Estimates for ideal, clean interfaces

compound; theory; remark; work of separation per unit area [J/m²]
tetragonal Sr2Nb5O9(001)/cubic PbTe(100) stack; estimated r²SCAN+rVV10; this method failed a lab check: work of separation; 0.77
cubic SrHg(110)/rhombohedral Ti5Al2C3(0001) stack; estimated r²SCAN+rVV10; -; 2.14